Surrogate-model predictions

Crystal  Functional  Remark  W_sep [J/m^2]
TbMg(100)/GaP(110) interface  surrogate r2SCAN+rVV10  this method failed a lab check: work of separation  2.48
BaMoO4(101)/WS2(0001) interface  surrogate r2SCAN+rVV10  -  0.3
VB(111)/BaNb4O6(001) interface  surrogate r2SCAN+rVV10  -  1.99
Fd-3m Si(110) on I41/a BaAu2O4(112)  surrogate r2SCAN+rVV10  -  4.32
MnPt(101)/TiSi2(001) [Fddd] interface  surrogate r2SCAN+rVV10  -  3.72
Im-3m W(100) on I4/mcm CoSn2(100)  surrogate r2SCAN+rVV10  -  3.27
Fm-3m Ag(111) on P63/mmc AgCoO2(0001)  surrogate r2SCAN+rVV10  this method failed a lab check: work of separation  2.12
P6322 Ni3N(0001) on Fd-3m Si(110)  surrogate r2SCAN+rVV10  this method failed a lab check: work of separation  4.02
Fm-3m DyH2(110) on P4/mbm Ta3B2(110)  surrogate r2SCAN+rVV10  -  2.79
V2B3(111)/BaF2(111) interface  surrogate r2SCAN+rVV10  this method failed a lab check: work of separation  0.75
Sr2Nb5O9(001)/HfRu(100) interface  surrogate r2SCAN+rVV10  -  2.48
Rh(100)/Co2AlSi2(01-11) interface  surrogate r2SCAN+rVV10  -  5.22
MoSi2(110)/cubic CdSe(111)A interface  surrogate r2SCAN+rVV10  this method failed a lab check: work of separation  1.18
BaSnO3(110)/Ge(110) interface  surrogate r2SCAN+rVV10  -  1.66
Pm-3m ZrRu(110) on Fm-3m Ir2P(100)  surrogate r2SCAN+rVV10  -  5.17
I41/a BaMoO4(101) on P-3m1 Mg3Sb2(10-11)  surrogate r2SCAN+rVV10  -  0.55
BaMoO3(100)/Pt3Si(110) interface  surrogate r2SCAN+rVV10  -  1.91
NbB2(11-20)/SrCaSn(100) interface  surrogate r2SCAN+rVV10  this method failed a lab check: work of separation  1.83
Ta2GaC(0001)/Tm2O2S(0001) interface  surrogate r2SCAN+rVV10  this method failed a lab check: work of separation  2.57
AgScO2(01-12)/K2SiF6(111) interface  surrogate r2SCAN+rVV10  -  0.37
Ir2Si(001)/MnPS3(001) interface  surrogate r2SCAN+rVV10  this method failed a lab check: work of separation  0.81
Fd-3m TiW(111) [bcc (111)] on P-31m Ta2N(0001)  surrogate r2SCAN+rVV10  -  5.14
RuAl(110)/NdOBr(001) interface  surrogate r2SCAN+rVV10  this method failed a lab check: work of separation  0.4
ZrSiS(001)/YCu5(10-10) interface  surrogate r2SCAN+rVV10  -  1.76
PtGe2(101)/NbAu2(10-10) interface  surrogate r2SCAN+rVV10  -  3.41
TaTe4(100)/Cu15Si4(100) interface  surrogate r2SCAN+rVV10  -  1.15
A15 W(100)/Nb5Te4(110) interface  surrogate r2SCAN+rVV10  -  2.48
TiGe2(111)/RbBr(100) interface  surrogate r2SCAN+rVV10  this method failed a lab check: work of separation  0.26
Fd-3m Fe3O4(110) on P4/mbm V3B2(201)  surrogate r2SCAN+rVV10  -  3.45
SrSn(010)/HfTe2(0001) interface  surrogate r2SCAN+rVV10  -  0.82
WC(10-11)/tetragonal GeO2(110) interface  surrogate r2SCAN+rVV10  this method failed a lab check: work of separation  2.11
AlB2(0001)/YGa2(10-11) interface  surrogate r2SCAN+rVV10  -  2.22